Machine-learning estimates, not calculations

## PdCu$_3$(100) [Pm$\bar{3}$m]/CdSe(11$\bar{2}$0) [P6$_3$mc]
estimated r²SCAN+rVV10 results
remark: this method failed a lab check: work of separation
W$_{sep}$: 1.6 J m⁻²

## Cu$_3$Sn(100) [Pmmn]/Ca(110) [Fm$\bar{3}$m]
estimated r²SCAN+rVV10 results
W$_{sep}$: 1.95 J m⁻²

## Fm-3m Cu(111) on Fm-3m Co2MnSi(110)
estimated r²SCAN+rVV10 results
W$_{sep}$: 3.46 J m⁻²

## TaN(100) [Fm$\bar{3}$m]/Ca$_4$Bi$_2$O(001) [I4/mmm]
estimated r²SCAN+rVV10 results
remark: this method failed a lab check: work of separation
W$_{sep}$: 0.97 J m⁻²

## YMg(110) [Pm$\bar{3}$m]/InGaN$_2$(100) [Pmc2$_1$] [wurtzite (11-20)]
estimated r²SCAN+rVV10 results
remark: this method failed a lab check: work of separation
W$_{sep}$: 2.63 J m⁻²

## Fe(110) [Im$\bar{3}$m]/CaSnO$_3$(010) [Pnma]
estimated r²SCAN+rVV10 results
remark: this method failed a lab check: work of separation
W$_{sep}$: 2.65 J m⁻²

## ScPt$_3$(100) [Pm$\bar{3}$m]/MgS(100) [Fm$\bar{3}$m]
estimated r²SCAN+rVV10 results
remark: this method failed a lab check: work of separation
W$_{sep}$: 1.36 J m⁻²

## MgAg(110) [Pm$\bar{3}$m]/B$_{13}$C$_2$(01$\bar{1}$2) [R$\bar{3}$m]
estimated r²SCAN+rVV10 results
W$_{sep}$: 2.69 J m⁻²

## Pb(001)/WSi$_2$(001) stack
estimated r²SCAN+rVV10 results
remark: this method has passed no lab check, and failed one on pairs that react
W$_{sep}$: 1.5 J m⁻²

## Pb(111)/Y$_2$SiO$_5$(001) stack
estimated r²SCAN+rVV10 results
remark: this method failed a lab check: a work of adhesion's change between two substrates
W$_{sep}$: 0.6 J m⁻²

## ScNi$_2$(111) [Fd$\bar{3}$m]/V$_3$B$_2$(100) [P4/mbm]
estimated r²SCAN+rVV10 results
W$_{sep}$: 4.94 J m⁻²

## PdCoO$_2$(0001) [R$\bar{3}$m]/SiO$_2$(001) [I$\bar{4}$2d]
estimated r²SCAN+rVV10 results
remark: this method failed a lab check: work of separation
W$_{sep}$: 2.45 J m⁻²

## Ti$_2$C(110) [Fd$\bar{3}$m]/KNdS$_2$(10$\bar{1}$4) [R$\bar{3}$m]
estimated r²SCAN+rVV10 results
remark: this method failed a lab check: work of separation
W$_{sep}$: 1.56 J m⁻²

## Zr(0001)/Si$_2$N$_2$O(010) stack
estimated r²SCAN+rVV10 results
remark: this method failed its lab check
W$_{sep}$: 3.14 J m⁻²

## MgF$_2$(110) [P4$_2$/mnm]/YOF(0001) [R$\bar{3}$m]
estimated r²SCAN+rVV10 results
W$_{sep}$: 0.8 J m⁻²

## Pm-3m PrHg(111) on P63/mmc Na3Sb(10-10)
estimated r²SCAN+rVV10 results
remark: this method failed a lab check: work of separation
W$_{sep}$: 0.95 J m⁻²

## Tb(0001) [P6$_3$/mmc]/Sc$_3$InN(111) [Pm$\bar{3}$m]
estimated r²SCAN+rVV10 results
W$_{sep}$: 2.58 J m⁻²

## MgAl$_2$Se$_4$(0001) [R$\bar{3}$m]/RaF$_2$(111) [Fm$\bar{3}$m]
estimated r²SCAN+rVV10 results
W$_{sep}$: 0.56 J m⁻²

## Al(111) [Fm$\bar{3}$m]/BeS(110) [F$\bar{4}$3m]
estimated r²SCAN+rVV10 results
remark: this method failed a lab check: work of separation
W$_{sep}$: 0.35 J m⁻²

## V$_3$B$_4$(110) [Immm]/FeCo(110) [Pm$\bar{3}$m]
estimated r²SCAN+rVV10 results
W$_{sep}$: 4.48 J m⁻²

## La$_2$Pd$_2$O$_5$(100) [P4$_2$/m]/BaSiO$_3$(001) [P2$_1$2$_1$2$_1$]
estimated r²SCAN+rVV10 results
W$_{sep}$: 0.94 J m⁻²

## Cmc21 Si2N2O(100) on R-3c Cr2O3(01-12)
estimated r²SCAN+rVV10 results
W$_{sep}$: 3.21 J m⁻²

## Pm-3n W(111) on F-43m BeS(111)A
estimated r²SCAN+rVV10 results
remark: this method failed a lab check: work of separation
W$_{sep}$: 2.87 J m⁻²

## YGe(111) [Cmcm]/CuAlO$_2$(10$\bar{1}$0) [P6$_3$/mmc]
estimated r²SCAN+rVV10 results
remark: this method failed a lab check: work of separation
W$_{sep}$: 1.29 J m⁻²